Estimates for ideal, clean interfaces

| compound | theory | remark | W_sep [J/m²] |
|---|---|---|---|
| P4/mmm PdHg(110) on R-3m NaHF2(01-12) | ML-estimated r2SCAN+rVV10 | this method failed a lab check: work of separation | 0.25 |